Estimates, from a fitted model

compound | ML-estimated formation enthalpy [eV/atom]
ScI3 = -1.4
Ru3Cr = 0.03
Pr3Si2Te8I = -1.0
Pb6Er2Se2O13 = -1.7
Bi4Sn3O12 = -1.6
Li0.8In1.2 = -0.26
Al5Ni2 = -0.44
Fe2Mn = -0.02
AlLiF4 = -3.7
P2N = -0.04
NiCaSO = -1.8
Ga6Mn [No. 63] = -0.09
Co3Si2 = -0.44
Pb2Y2O7 = -2.4
EuCo3O6 = -1.8
SiCu2 [No. 227] = -0.06
Cu2Zr = -0.17
Cs5Te3 = -1.2
NaGaH2CO5 = -1.7
Re2As4Se13 = -0.19
Cs3Pb = -0.19
Na3BWN4 = -0.69
Au15Hg10Er3 = -0.34
GaO3 = -1.2